Predictions of a model fitted to DFT:

When Y3AlPt2In2Ge (space group Amm2) is calculated with ML-r2SCAN, the unscreened Drude plasma frequency ħω_p is 3.31 eV. When Ba$_2$AgAu$_2$ (space group Immm) is calculated with ML-r2SCAN, the unscreened Drude plasma frequency ħω_p is 3.68 eV. We ran ML-r2SCAN on Hf2RuAs2 (space group P4/mbm) and found that its unscreened Drude plasma frequency ħω_p is 3.12 eV. When SrMg$_2$Fe$_2$Si$_2$ (space group R-3m) is calculated with ML-r2SCAN, the unscreened Drude plasma frequency ħω_p is 2.59 eV.